| formula | symmetry | system | functional | γ$_{surf}$ [J/m2] |
|---|---|---|---|---|
| BaPd2F6 | Fm-3m | (311) surface | ML-DFT-r2SCAN | 0.57 |
| InAu$_4$Mn | P4/mmm | (113) face | ML-DFT-r2SCAN | 0.90 |
| Ti4Pd2N | Fd-3m | (111) surface | ML-r²SCAN+rVV10 | 2.44 |
| NbInSr$_2$ | P2$_1$/m | (10$\bar{1}$) face | ML-DFT-r2SCAN | 0.47 |
| Sn$_5$Co$_2$K$_4$ | C2/m | (001) face | ML-DFT-r2SCAN | 0.23 |
| PdCa$_{27}$C$_{26}$Se$_9$ | P3m1 | (11$\bar{2}$0) face | ML-DFT-r2SCAN | 0.89 |
| Mn$_2$SiNi$_3$PdRh$_4$ | I4/mmm | (001) face | ML-DFT-r2SCAN | 1.99 |
| Li$_2$SiTeO$_6$ | R3 | (0001) face | ML-r²SCAN+rVV10 | 0.63 |
| SnPd$_8$Fe$_2$ | C2/m | (010) face | ML-DFT-r2SCAN | 1.52 |
| ordered K$_{0.25}$Na$_{0.75}$Br | Cmmm | (110) face | ML-r²SCAN+D4 | 0.27 |
| Au$_4$La$_7$Ce | P$\bar{1}$ | (101) face | ML-DFT-r2SCAN | 0.81 |
| In$_2$AsN | I$\bar{4}$2d | (100) face | ML-DFT-r2SCAN | 0.88 |